A fitted model's guesses for real and hypothetical materials (not calculations):

| Crystal | Symmetry | Case | Functional | Remark | Result |
|---|---|---|---|---|---|
| TlSnF6 | Fm-3m, No. 225 | - | ML-DFT-r2SCAN | - | C_abs/V of a small sphere in water (700–1350 nm) 23.0 μm²/μm³ |
| RaMg2P2 | R-3m, No. 166 | - | ML-r2SCAN + spin-orbit coupling | - | conduction-band spin-splitting coefficient α 0.0000 eV Å |
| MgPd2Sc5 | Immm, No. 71 | - | ML-DFT-r2SCAN | - | ν 0.345 |
| LiBe2P3O10 | C2/c | at 300 K | ML-DFT-r2SCAN | - | tunnelling contribution as a percentage of thermal conductivity 11.1 |
| Ba3CaTe4 | P4/mmm, No. 123 | evaluated at temperature T = 300 K | ML-r2SCAN+rVV10 | - | polycrystalline lattice thermal conductivity (100 nm grain size) 2.41 W m⁻¹ K⁻¹ |
| La2ScInS6 | R3 | - | ML-DFT-r2SCAN | - | maximum longitudinal g coefficient 81 mV m/N |
| MgZnSiO4 | Cmcm, No. 63 | - | ML-DFT-r2SCAN | - | net spin moment 0.000 μB per atom |
| KAuF4 | Immm, No. 71 | - | ML-DFT-r2SCAN | - | CB1–CB2 separation 0.58 eV |
| Y2NbNi4Cu3 | P-4m2, No. 115 | - | ML-DFT-r2SCAN | - | stiffness coefficient c13 108 GPa |
| MgSO4 | P21/c, No. 14 | - | ML-DFT-r2SCAN | - | predicted direct gap E_g,dir with spin-orbit coupling included 6.71 eV |
| HfSnS | P4/nmm, No. 129 | - | ML-DFT-r2SCAN | - | absorptive part ε_2 of the complex permittivity for 633 nm light 15.9 |
| a-Sb-Te-Si-Se (29 at.% Te, 17 at.% Si and 5 at.% Se, balance Sb) | - | - | ML-r2SCAN+rVV10 | a learned potential made the glass | average bond length d_avg 2.737 Å |